Estimated by a model fitted to DFT

| Crystal | Method | Remark | Work of separation [J/m²] |
|---|---|---|---|
| La(111)–TiSi-terminated Ti₅Si₃(0001) (Mn5Si3 structure) interface | ML-r²SCAN+rVV10 | this method has passed no lab check, and failed one on pairs that react | 2.59 |
| Fd3̄m La₂Zr₂O₇(110) on top of Immm Sr₂PdO₃(001) | ML-r²SCAN+rVV10 | - | 1.12 |
| Pm-3m Fe4N(100) on I4/mmm K2HgO2(001) | ML-r²SCAN+rVV10 | this method failed a lab check: work of separation | 2.07 |
| Pnma Pt2Ge3(100) on P63/mmc MnAs(10-10) | ML-r²SCAN+rVV10 | - | 1.82 |
| P63/mmc Hf(0001) on Cmcm Pd3Te2(110) | ML-r²SCAN+rVV10 | - | 3.77 |
| P6₃/mmc Mg(101̄0) on top of Pm3̄m VRh₃(100) | ML-r²SCAN+rVV10 | - | 3.45 |
| Fm3̄m Pd(100) on top of Pm3̄m LaPd₃(100) | ML-r²SCAN+rVV10 | - | 3.55 |
| La(111) on ZrSiO4(101) (zircon structure) | ML-r²SCAN+rVV10 | this method failed a lab check: a work of adhesion's change between two substrates | 1.85 |
| P6₃mc CdBr₂(0001) [4H polytype] on top of R3̄c NdAlO₃(0001) | ML-r²SCAN+rVV10 | - | 0.34 |
| Fm3̄m LiH(100) on top of P31c Ge₃N₄(101̄0) | ML-r²SCAN+rVV10 | - | 1.59 |
| Cmcm LaRh(001) on top of P4/mmm PdHg(111) | ML-r²SCAN+rVV10 | - | 2.46 |
| P6₃/mcm Hf₅Si₃(0001) on top of P6̄m2 ZrTe(101̄1) | ML-r²SCAN+rVV10 | - | 2.46 |